crystal  theory  remark  result
P21/c LaTaO4(001) on I-42m Cu2HgSiTe4(110)  ML-r²SCAN+rVV10 with HSE06 band edges  -  valence-band offset (LaTaO4 minus Cu2HgSiTe4) -2.78 eV
orthorhombic perovskite NaMgF3(010)/trigonal Te(10-10) heterostructure  ML-r²SCAN+rVV10 with HSE06 band edges  -  valence-band offset (NaMgF3 minus Te) -4.99 eV
monoclinic HfSe3(101)/cubic Ge(100) heterostructure, fit 2  ML-r²SCAN+rVV10 with HSE06 band edges  -  valence-band offset (HfSe3 minus Ge) -0.23 eV
rhombohedral MoS2(0001)/α-Mg3Sb2(10-11) heterostructure  ML-r²SCAN+rVV10 with HSE06 band edges  -  valence-band offset (MoS2 minus Mg3Sb2) -1.23 eV
Fm-3m ZrO2(111) on Cmcm InVO4(010)  ML-r²SCAN+rVV10 with HSE06 band edges  -  valence-band offset (ZrO2 minus InVO4) 1.01 eV
orthorhombic Si2CN4(100)/C-type Lu2O3(100) heterostructure  ML-r²SCAN+rVV10 with HSE06 band edges  -  valence-band offset (Si2CN4 minus Lu2O3) 0.27 eV
orthorhombic SiSe2(010)/wurtzite-stannite Cu2MgSiSe4(010) heterostructure  ML-r²SCAN+rVV10 with HSE06 band edges  -  valence-band offset (SiSe2 minus Cu2MgSiSe4) -0.88 eV
tetragonal PbTiO3(100)/zircon-type HfSiO4(101) heterostructure, fit 2  ML-r²SCAN+rVV10 with HSE06 band edges  -  valence-band offset (PbTiO3 minus HfSiO4) 1.19 eV
F-43m CdTe(110) on I41/amd GdVO4(100)  ML-r²SCAN+rVV10 with HSE06 band edges  4f levels left out  valence-band offset (CdTe minus GdVO4) 3.28 eV
rock-salt MgO(100)/tetragonal KN3(001) heterostructure  ML-r²SCAN+rVV10 with HSE06 band edges  -  valence-band offset (MgO minus KN3) 0.78 eV
monoclinic CaGa4O7(20-1)/tetragonal Zr3GeO8(001) heterostructure  ML-r²SCAN+rVV10 with HSE06 band edges  -  valence-band offset (CaGa4O7 minus Zr3GeO8) 0.64 eV
cubic CaS(100)/trigonal ZrSe2(0001) heterostructure  ML-r²SCAN+rVV10 with HSE06 band edges  -  valence-band offset (CaS minus ZrSe2) 0.15 eV
I-42d CuAlS2(101) on Cm B4C(010)  ML-r²SCAN+rVV10 with HSE06 band edges  -  valence-band offset (CuAlS2 minus B4C) 0.29 eV
zircon-type ZrSiO4(110)/rhombohedral ZnPdF6(0001) heterostructure  ML-r²SCAN+rVV10 with HSE06 band edges  -  valence-band offset (ZrSiO4 minus ZnPdF6) 1.27 eV
β-YSF(10-10)/tetragonal Ba2ZnN2(110) heterostructure  ML-r²SCAN+rVV10 with HSE06 band edges  -  valence-band offset (YSF minus Ba2ZnN2) -2.36 eV
zircon-type HfSiO4(100)/rhombohedral GaF3(0001) heterostructure, fit 3  ML-r²SCAN+rVV10 with HSE06 band edges  -  valence-band offset (HfSiO4 minus GaF3) 2.37 eV
orthorhombic P(010)/perovskite LaRhO3(110) heterostructure  ML-r²SCAN+rVV10 with HSE06 band edges  -  valence-band offset (P minus LaRhO3) 0.96 eV
rhombohedral ZnPtF6(01-12)/cubic ErAuSn(100) heterostructure  ML-r²SCAN+rVV10 with HSE06 band edges  4f levels left out  valence-band offset (ZnPtF6 minus ErAuSn) -3.47 eV
rhombohedral RbHoS2(10-14)/orthorhombic Rb2PtS2(011) heterostructure  ML-r²SCAN+rVV10 with HSE06 band edges  4f levels left out  valence-band offset (RbHoS2 minus Rb2PtS2) -1.03 eV
hexagonal BeO(10-10)/tetragonal AlInP2(100) [zincblende (110)] heterostructure  ML-r²SCAN+rVV10 with HSE06 band edges  -  valence-band offset (BeO minus AlInP2) -3.60 eV
R-3m RbErO2(0001) on P42/mnm TiO2(110)  ML-r²SCAN+rVV10 with HSE06 band edges  4f levels left out  valence-band offset (RbErO2 minus TiO2) 2.22 eV
tetragonal MgF2(100)/orthorhombic MgTe2O5(110) heterostructure, fit 2  ML-r²SCAN+rVV10 with HSE06 band edges  -  valence-band offset (MgF2 minus MgTe2O5) -4.65 eV
cubic SrCl2(110)/antifluorite K2Te(110) heterostructure, fit 2  ML-r²SCAN+rVV10 with HSE06 band edges  -  valence-band offset (SrCl2 minus K2Te) -3.10 eV
orthorhombic Sb2Se3(100)/tetragonal CuGaSe2(101) heterostructure  ML-r²SCAN+rVV10 with HSE06 band edges  -  valence-band offset (Sb2Se3 minus CuGaSe2) -0.53 eV
trigonal Tm2O2S(0001)/trigonal Ho2O2Se(0001) heterostructure  ML-r²SCAN+rVV10 with HSE06 band edges  4f levels left out  valence-band offset (Tm2O2S minus Ho2O2Se) -0.98 eV
rhombohedral RbSmS2(10-14)/orthorhombic SnS(100) heterostructure  ML-r²SCAN+rVV10 with HSE06 band edges  4f levels left out  valence-band offset (RbSmS2 minus SnS) -1.08 eV
rhombohedral CaPtF6(01-12)/cubic Cs2SnCl6(110) heterostructure  ML-r²SCAN+rVV10 with HSE06 band edges  -  valence-band offset (CaPtF6 minus Cs2SnCl6) -0.61 eV
F-43m SiC(110) on R3c CdSnO3(11-20)  ML-r²SCAN+rVV10 with HSE06 band edges  -  valence-band offset (SiC minus CdSnO3) 1.82 eV
cubic NaF(100)/tetragonal CuBSe2(110) heterostructure  ML-r²SCAN+rVV10 with HSE06 band edges  -  valence-band offset (NaF minus CuBSe2) -3.00 eV
trigonal MgI2(0001)/cubic Ge(100) heterostructure  ML-r²SCAN+rVV10 with HSE06 band edges  -  valence-band offset (MgI2 minus Ge) -2.52 eV
F-43m ScAuSn(110) on P-43m Cu3NbS4(110)  ML-r²SCAN+rVV10 with HSE06 band edges  -  valence-band offset (ScAuSn minus Cu3NbS4) 1.74 eV
zircon-type HfSiO4(100)/chalcopyrite-type CuPN2(110) heterostructure, fit 4  ML-r²SCAN+rVV10 with HSE06 band edges  -  valence-band offset (HfSiO4 minus CuPN2) -2.93 eV